Estimated by a model fitted to DFT

We ran ML-HSE06 on the V$_{\mathrm{In}}$–Mn$_{\mathrm{i}}$ complex in bixbyite indium sesquioxide (remark: shallow levels aren't counted) and found that its transition level above valence band (0/-1) is 2.1 eV. When a complex of substitutional selenium and vanadium at an interstitial site in diamond cubic elemental silicon [Fd$\bar{3}$m] is calculated with estimated HSE06 (remark: shallow levels aren't counted), the transition level above valence band (+1/0) is 0.97 eV. We ran ML-estimated HSE06 on the La$_{\mathrm{Al}}$–Sn$_{\mathrm{Al}}$ complex in α-aluminium oxide (remark: shallow levels aren't counted) and found that its transition level above valence band (-1/-2) is 8.08 eV. We ran estimated HSE06 on C on O's site next to Ta on Ga's site in β-Ga2O3 [C2/m] (remark: shallow levels aren't counted) and found that its transition level above valence band (+2/0) is 2.65 eV. When the Si$_{\mathrm{Zn}}$–Ta$_{\mathrm{Zn}}$ complex in wurtzite zinc(II) oxide is calculated with surrogate HSE06 (remark: shallow levels aren't counted), the transition level above valence band (+4/+3) is 1.46 eV. When Br on O's site next to N on O's site in HfSiO4 [I41/amd] is calculated with ML-estimated HSE06 (remark: shallow levels aren't counted), the transition level above valence band (+1/0) is 2.3 eV. We ran ML-predicted HSE06 on the Au$_{\mathrm{C}}$–H$_{\mathrm{i}}$ complex in 4H-carborundum (remark: shallow levels aren't counted) and found that its transition level above valence band (+2/+1) is 0.28 eV. When the B$_{\mathrm{Hf}}$–Se$_{\mathrm{O}}$ complex in monoclinic hafnium dioxide [P2$_{1}$/c] is calculated with ML-estimated HSE06 (remark: shallow levels aren't counted), the transition level above valence band (+7/+5) is 0.44 eV. We ran estimated HSE06 on the Y$_{\mathrm{Ga}}$–Cl$_{\mathrm{i}}$ complex in wurtzite gallium(III) nitride [P6$_{3}$mc] (remark: shallow levels aren't counted) and found that its transition level above valence band (0/-1) is 2.46 eV. We ran ML-HSE06 on As on Mg's site next to F on O's site in MgO [Fm-3m] (remark: shallow levels aren't counted) and found that its transition level above valence band (+4/+3) is 1.49 eV. When the Al$_{\mathrm{N}}$–N$_{\mathrm{i}}$ complex in wurtzite aluminium nitride [P6$_{3}$mc] is calculated with ML-HSE06 (remark: shallow levels aren't counted), the transition level above valence band (-2/-3) is 5.32 eV. When the Ag$_{\mathrm{B}}$–Si$_{\mathrm{B}}$ complex in hexagonal boron nitride is calculated with ML-HSE06 (remark: shallow levels aren't counted), the transition level above valence band (+1/0) is 1.02 eV. When a vacancy of N next to interstitial O in beta-Si3N4 [P63/m] is calculated with ML-estimated HSE06 (remark: shallow levels aren't counted), the transition level above valence band (+2/+1) is 0.18 eV. We ran surrogate HSE06 on the Cl$_{\mathrm{O}}$–Sn$_{\mathrm{La}}$ complex in hexagonal lanthanum(III) oxide [P$\bar{3}$m1] (remark: shallow levels aren't counted) and found that its transition level above valence band (-3/-4) is 5.17 eV. When the As$_{\mathrm{C}}$–Sb$_{\mathrm{C}}$ complex in cubic diamond (carbon) is calculated with estimated HSE06 (remark: shallow levels aren't counted), the transition level above valence band (+2/+1) is 3.24 eV. When the C$_{\mathrm{i}}$–F$_{\mathrm{i}}$ complex in monoclinic zirconium oxide is calculated with ML-estimated HSE06 (remark: shallow levels aren't counted), the transition level above valence band (0/-1) is 3.32 eV. When the Mg$_{\mathrm{Ti}}$–Nb$_{\mathrm{Ti}}$ complex in anatase (titania) is calculated with estimated HSE06 (remark: shallow levels aren't counted), the transition level above valence band (+2/+1) is 0.71 eV. When the Na$_{\mathrm{Zr}}$–V$_{\mathrm{Zr}}$ complex in HfZrO$_{4}$ (hafnium zirconate) [Pc] (ordered arrangement of the alloy atoms) is calculated with estimated HSE06 (remark: shallow levels aren't counted), the transition level above valence band (-4/-5) is 2.2 eV. When the Mn$_{\mathrm{i}}$–Mn$_{\mathrm{i}}$ complex in rutile stannic oxide [P4$_{2}$/mnm] is calculated with surrogate HSE06 (remark: shallow levels aren't counted), the transition level above valence band (+1/0) is 2.59 eV. When the Re$_{\mathrm{Zn}}$–Sn$_{\mathrm{Zn}}$ complex in zincblende zinc(II) sulfide is calculated with ML-predicted HSE06 (remark: shallow levels aren't counted), the transition level above valence band (0/-1) is 2.93 eV. When the Al$_{\mathrm{W}}$–Cr$_{\mathrm{i}}$ complex in 2H-tungsten(IV) selenide is calculated with ML-estimated HSE06 (remark: shallow levels aren't counted), the transition level above valence band (0/-1) is 0.47 eV. We ran estimated HSE06 on Re on Mo's site next to interstitial Cr in 2H-MoS2 [P63/mmc] (remark: shallow levels aren't counted) and found that its transition level above valence band (+2/+1) is 0.43 eV. When the Be$_{\mathrm{Si}}$–Na$_{\mathrm{i}}$ complex in low quartz (silicon dioxide) is calculated with surrogate HSE06 (remark: shallow levels aren't counted), the transition level above valence band (+1/0) is 0.91 eV. When the B$_{\mathrm{Ga}}$–Ta$_{\mathrm{Zn}}$ complex in InGaZnO$_{4}$ (indium gallium zinc oxide) [P2/m] (ordered arrangement of the alloy atoms) is calculated with ML-predicted HSE06 (remark: shallow levels aren't counted), the transition level above valence band (+2/+1) is 2.76 eV.